Values estimated by a neural network for known or invented materials (not calculations).

| Compound | Symmetry | Method | Remark | Estimated volume deformation potential of the minimum direct band gap [eV] |
|---|---|---|---|---|
| RbEr2Cu3Se5 | Cmcm | ML-r2SCAN | 4f levels left out | 1.2 |
| MgBi₂O₄ | Fd3̄m | ML-r2SCAN | - | -0.5 |
| MgRh₂Se₄ | Fd3̄m | ML-r2SCAN | - | -0.7 |
| FrNbB₄O₉ | Pbcm | ML-r2SCAN | - | -2.0 |
| HfThMn₂Ni₂P₁₂O₁₂ | P1̄ | ML-r2SCAN | - | 1.5 |
| HfFeRuSi | F-43m | ML-r2SCAN | - | -1.0 |
| Sc₁₀Al₂InN₁₃ | R3 | ML-r2SCAN | - | 0.5 |
| CdGa4P4S | Cm | ML-r2SCAN+rVV10 | - | -4.1 |